Estimates from a network trained on simulations for possibly hypothetical materials (not simulated directly).

ML-r²SCAN+rVV10 gives KNdCl₄ (P4/nbm, #125) a heat of formation of -2.61 eV per atom. ML-r²SCAN+rVV10 gives Sn (100) on top of wurtzite-structured GaN (112̄0) (remark: this method failed a lab check) a work of separation of 1.10 J m⁻². ML-r²SCAN+rVV10 predicts that a neutral vacant Al site in La₆Si₂AsAl₃ (C2/m, #12) (Al-rich) has a formation energy E_f of 1.39 eV. ML-r²SCAN gives amorphous Pt67Sn33 oxide (remark: a learned potential made the glass) a static dielectric constant of 13.7.